A fitted model's guesses (not simulated directly):

ML-r2SCAN predicts that Sb in Rh at 500 K has a free energy of segregation to grain boundaries of -0.7 eV.